Predictions of a model fitted to DFT for materials that may not exist (not first-principles results):

## tetragonal ZnVY2 (P4/mmm, tetragonal)
ML-r2SCAN meta-GGA results
reflectance at 650 nm: 48 %